These calculated values have been blurred a little, so none is exact

approximate HSE06 run on monoclinic HfO2, defect pair of lutetium incorporated on the hafnium sublattice and barium incorporated on the hafnium sublattice (remark: the host may rearrange around Ba_Hf–Lu_Hf(0); the host may rearrange around Ba_Hf(0)) finished: binding energy of the complex (neutral pair from neutral constituents, positive = bound) = 0.5 eV
approximate HSE06 run on 4H-SiC (P63mc, #186), defect pair of chlorine incorporated on the carbon sublattice and boron incorporated on the carbon sublattice finished: binding energy of the complex (B_C′ + Cl_C• ⇌ (B_C-Cl_C)×, positive = bound) = 0.56 eV
approximate HSE06 run on α-Al2O3, defect pair of calcium incorporated on the aluminum sublattice and carbon incorporated on the aluminum sublattice (remark: C_Al–Ca_Al(-4) has rearranged away from the named sites; the host may rearrange around C_Al–Ca_Al(-4); C_Al–Ca_Al(-4) may not be converged; the host may rearrange around C_Al(-3)) finished: binding energy of the complex (C_Al′′′ + Ca_Al′ ⇌ (C_Al-Ca_Al)′′′′, positive = bound) = -1.23 eV
approximate HSE06 run on wurtzite GaN (P63mc), C on Ga's site next to F on N's site finished: binding energy of the complex (C_Ga• + F_N•• ⇌ (C_Ga-F_N)•••, positive = bound) = 1.42 eV
approximate HSE06 run on zinc-blende GaAs (F-43m), Cu on Ga's site next to In on Ga's site finished: binding energy of the complex (Cu_Ga′ + In_Ga× ⇌ (Cu_Ga-In_Ga)′, positive = bound) = 0.27 eV